| Compound | Symmetry | Theory | Remark | Result |
|---|---|---|---|---|
| C₁₂H₁₅Cl₂BrO₂S | Cc | ML-r²SCAN+rVV10 shifted to the HSE06 gap | - | Δn at 589 nm 0.165 |
| Mo₂Hf₃Ru₃ | Pmmm | ML-r2SCAN | - | bulk modulus under hydrostatic loading 218 GPa |
| La₃Mg₆Co₂CuAg₆ | P6₃/mmc | ML-r2SCAN | - | ε_2 at 1.25 eV excluding the intraband (Drude) term 31.2 |
| Er₃Au₃Sb₄ | I4̄3d | ML-r²SCAN+rVV10 | - | lattice vibrational free energy at 298 K -60 meV atom⁻¹ |
| (001)-oriented Sr₃Mg₃ScMoO₁₄ surface | P1̄ | ML-r2SCAN | - | isotropic surface stress f (tensile positive) 0.22 N/m |
| Ru₇ZrO₁₆ | P2₁/c | ML-r2SCAN | - | Fröhlich coupling constant α for holes 1.12 |
| amorphous B₉La₆₇Ti₂₄ | - | ML-r2SCAN | a learned potential made the glass | bond length averaged over all bonds 3.371 Å |
| GaNi₁₂B₃P₄O₂₈ | Cm | ML-GW (G₀W₀@r²SCAN) | - | predicted min. direct gap (incl. SOC) 4.26 eV |